About these data: all values are estimated by a machine-learned model of the named method and are neither calculated nor measured. Some random noise has been added.

Our ML-HSE06 estimate of the neutral binding energy (referenced to the two isolated neutral defects, positive if pairing is favoured) for a pair of adjacent defects in SiGe, ordered as zinc blende (the real alloy is random) comprising substitutional H on the Si site and B on the Ge sublattice is 0.39 eV.
For the best-site segregation energy for an interface between Hf2Ga (relaxed from COD 1524524) and SiGe(001) containing one Mg atom in place of a host Si atom (remark: an idealized interface), the ML-r2SCAN value is about -2.5 eV.
ML-HSE06 predicts the total association energy (energy released when the vacancy and all dopants come together, all species neutral) for a cluster of one Be and one B substituted next to a vacancy in silicon to be 2.3 eV.
Checked the ML-r2SCAN+rVV10 work of adhesion (energy per area to part the interface into relaxed surfaces, leaving the impurity where the energy is lower) for an interface holding 1.1e15 atoms/cm² of Ti between Sn(100) and tetragonal zirconia-type ZrO2(001) (remark: this method failed a lab check: a work of adhesion's change between two substrates) and got 2.4 J/m².
This section concerns the Ag(001)/FeB-type HfSi(111) stack with 4.1e14 atoms/cm² of B between the layers (remark: this method has passed no lab check, and failed one on pairs that react), whose work of separation in ML-r2SCAN+rVV10 is 2.40 J/m².
Modelling Nb(110)/Ti-ended Ti2AlN(0001) (211 MAX structure) with B at 2.6 atoms per nm² between film and substrate (remark: not checked against measurements) with ML-r2SCAN, one finds that the separation energy per unit area (after relaxation, impurity kept on the side that minimizes the energy) is 4.9 J/m2.
With the ML-HSE06 functional, the neutral-state binding energy for an adsorbed Sc atom paired with substitutional Sb on the S site at nearest-neighbour distance in monolayer MoS2 works out to 1.8 eV.
For an interstitial H atom at the boundary between Si(111) and a film of PtIn2 (relaxed from COD 9009697) (remark: an idealized interface), the ML-r2SCAN bulk-to-interface transfer energy (dopant energy at the best interface site minus that in the semiconductor) is -0.4 eV.
Entry for the Ru(0001)/B-type pentoxide-type Nb2O5(111) junction incorporating O at an areal density of 4.0 nm^-2 (remark: not checked against measurements): ML-r2SCAN relaxed separation energy per unit area = 0.5 J/m2.
The ML-HSE06 prediction for the neutral-state binding energy of a vacancy left by a missing B atom directly beside substitutional N on the As site in zinc-blende BAs is about 2.0 eV.
The entry for a single S interstitial where amorphous AlO1.29N0.14 meets Si(001) (remark: an idealized interface; a learned potential made the glass) records the ML-r2SCAN dopant segregation energy (best interface site relative to the semiconductor interior, negative if the interface is preferred) as -2.04 eV.
Q: What is the ML-HSE06 pairing energy (isolated neutral defects minus neutral pair, positive if bound) for one Ag atom in an interstitial position and Al occupying one Ge site in adjacent positions in the rutile GeO2 lattice? A: about 3.3 eV.
With the ML-r2SCAN functional, the impurity-modified work of separation for W(110)/ScB2(10-11) (aluminium diboride structure) with N impurities at 2.4e14 cm⁻² between film and substrate (remark: not checked against measurements) works out to 3.6 J/m2.
With exchange and correlation described by ML-HSE06, the capture energy (drop in energy on adding one neutral interstitial to the neutral cluster) for the Se2V cluster in silicon after capturing W at an interstitial site is about 2.26 eV.
